Machine-learning estimates, not calculations

When interstitial Be paired with Be at an interstitial site at nearest-neighbour distance in C in Fd-3m is calculated with ML-predicted HSE06 (remark: shallow levels aren't counted), the ε(+1/0) − E_V is 3.41 eV.
When an Al_Ge substitution next to substitutional In on the Ge sublattice in germanium is calculated with ML-estimated HSE06, the binding energy of the 0 complex is -0.12 eV.
When Ru_int carrying total charge 0 in zinc-blende BAs is calculated with ML-r2SCAN, the rate-limiting migration barrier is 1.67 eV.
We ran ML-estimated HSE06 on a P_O substitution paired with Si substituting for O in hexagonal La2O3 (remark: shallow levels aren't counted) and found that its (+8/+7) level measured from the valence band maximum is 1.03 eV.
When the Mn-on-Si substitution directly beside an extra Fe atom between lattice sites in sinoite (Si2N2O) is calculated with ML-HSE06 (remark: shallow levels aren't counted), the +2/+1 thermodynamic level (from VBM) is 0.1 eV.
We ran ML-predicted HSE06 on Sr occupying one Ga site in the first coordination shell of a single Y atom replacing Ga in zinc-blende GaAs in F-43m (remark: shallow levels aren't counted) and found that its +1/0 charge-state transition energy above the VBM is 0.07 eV.
When a pair made of interstitial vanadium and carbon at the nitrogen position in 2H-aluminium nitride is calculated with ML-predicted HSE06 hybrid DFT, the binding energy (positive if they attract) (Fermi level at mid-gap) is 2 eV.
When K on Si's site next to interstitial Cr in β-Si3N4 in P63/m is calculated with estimated HSE06 (remark: shallow levels aren't counted), the transition level below conduction band (-1/-2) is 2.83 eV.
When the first-neighbour pair formed by a single Li interstitial and interstitial Cr in β-Ga2O3 in C2/m is calculated with surrogate HSE06, the binding energy (positive if they attract) (Cr_i(+1) + Li_i(+1) → Cr_i–Li_i(+2)) is -0.22 eV.
We ran ML-predicted HSE06 on C at a site normally held by O paired with O at an interstitial site at nearest-neighbour distance in monoclinic ZrO2 (remark: shallow levels aren't counted) and found that its transition level above valence band (+4/+2) is 2.6 eV.
When Sn at a site normally held by In directly beside Fe substituting for Zn in crystalline InGaZnO4, with Ga and Zn ordered in rows is calculated with ML-estimated HSE06, the binding energy in the neutral charge state is 0 eV.
When one Li atom in place of a host Ga atom immediately neighbouring Te occupying one N site in wurtzite GaN is calculated with ML-estimated HSE06, the binding energy (positive if they attract) (between neutral defects) is 5.12 eV.
When interstitial Mn, q = -1 in Si in Fd-3m (diamond-cubic) is calculated with surrogate r2SCAN, the migration barrier is 0.74 eV.
We ran ML-HSE06 on Ga on Si's site next to Sn on C's site in 4H-SiC (remark: shallow levels aren't counted) and found that its +1/0 thermodynamic level (from VBM) is 0.92 eV.
We ran ML-predicted HSE06 on migration of interstitial phosphorus in YOF in R-3m (rhombohedral, charge +3) and found that its rate-limiting migration barrier is 1.52 eV.
We ran estimated HSE06 on a C atom occupying a Se site next to a Cu_i interstitial in zinc-blende ZnSe (remark: shallow levels aren't counted) and found that its ε(0/-1) measured down from the conduction band edge is 1.81 eV.
When a complex of As on the In site and F replacing an O atom in bixbyite In2O3 is calculated with surrogate HSE06 (remark: shallow levels aren't counted), the ε(+3/+1) − E_V is 1.81 eV.
When substitutional Zn on the Mo sublattice diffusing with a Mo vacancy in Mo (bcc) is calculated with estimated r2SCAN, the diffusion barrier is 1.49 eV.
When substitutional Al on the Zr site next to the Zn-on-Si substitution in zircon, ZrSiO4 is calculated with ML-estimated HSE06 (remark: shallow levels aren't counted), the thermodynamic 0/-1 level above the valence band is 1 eV.
When a nearest-neighbor pair of Y replacing a Mg atom and Re substituting for Mg in MgO in Fm-3m is calculated with surrogate HSE06 (remark: shallow levels aren't counted), the energy of the +1/0 transition above the valence band top is 5.33 eV.
When Ca on the Hf sublattice and Fe at an interstitial site side by side in HfO2 in Pca21 is calculated with ML-predicted HSE06 (remark: shallow levels aren't counted), the ε(+1/0) above the valence band maximum is 2.37 eV.
When F substituting for S directly beside substitutional Ga on the S site in molybdenite (MoS2) in P63/mmc is calculated with ML-HSE06 (remark: shallow levels aren't counted), the transition level for +1/0 relative to the VBM is 0.25 eV.
When a complex of Ga at a Cu site and Sn replacing a Cu atom in Cu2O in Pn-3m is calculated with surrogate HSE06 (remark: shallow levels aren't counted), the transition level above valence band (+3/+2) is 0.13 eV.
We ran surrogate HSE06 on a nearest-neighbor pair of substitutional W on the Al sublattice and Fe on the La site in rhombohedral LaAlO3 and found that its binding energy in the neutral charge state is 2.54 eV.
We ran ML-predicted HSE06 on the 1NN complex of substitutional O on the P site with the Y-on-Ga substitution in zinc-blende GaP in F-43m (remark: shallow levels aren't counted) and found that its 0/-1 level relative to the VBM is 1.39 eV.
When C_i with charge -2 in InP in F-43m (zinc-blende) is calculated with ML-predicted r2SCAN, the migration enthalpy is 1.38 eV.
When a complex of Cd at a site normally held by Sn and Ga occupying one Sn site at nearest-neighbour separation in rutile SnO2 in P42/mnm is calculated with ML-HSE06 (remark: shallow levels aren't counted), the ε(+1/0) above the valence band maximum is 0.33 eV.
We ran estimated HSE06 on manganese on the boron site next to a nitrogen atom occupying a boron site in cubic BN and found that its stabilization energy of the pair in Mn_B(0) + N_B(0) → Mn_B–N_B(0) is 1.9 eV.
We ran estimated r2SCAN on the interstitial Ge atom [0] in WSe2 (bulk 2H) and found that its migration energy is 1.08 eV.
When molybdenum migration by the vacancy mechanism in CoSi2 in Fm-3m (fluorite-type, on Si's site, paired with a vacancy of Si) is calculated with ML-predicted r2SCAN, the kinetic barrier to long-range diffusion is 2.13 eV.
We ran estimated HSE06 on the nearest-neighbour pair of an interstitial K atom and interstitial Cu in α-quartz SiO2 and found that its complex binding energy with E_F at mid-gap is -0.91 eV.
We ran ML-predicted r2SCAN on vacancy-assisted Cr on N sites (with V_N) in TiN (rock-salt) and found that its hopping barrier for long-range diffusion is 3.69 eV.